Machine-learning estimates, not calculations

## LaSn3(110) [Pm-3m] covered by Pt2Si(112) [I4/mmm]
ML-estimated r2SCAN+rVV10 results
ideal work of separation (W_sep): 2.27 J/m^2

## TiS3(001) [P2_1/m] covered by Au(110) [Fm-3m]
ML-estimated r2SCAN+rVV10 results
remark: this method failed a lab check: work of separation
ideal work of separation (W_sep): 0.78 J/m^2

## R-3m NaLuS2(0001) on Pnma MoO3(100)
ML-estimated r2SCAN+rVV10 results
ideal work of separation (W_sep): 0.64 J/m^2

## LaBO3(101) [Pnma] covered by LuRh2(100) [Fd-3m]
ML-estimated r2SCAN+rVV10 results
remark: this method failed a lab check: work of separation
ideal work of separation (W_sep): 1.84 J/m^2